ML estimates for known or invented materials.

Compound	Space group	Functional	G-modulus [GPa]
KNa3Cu6Ag2O12	P-1	ML-r2SCAN+U	24.1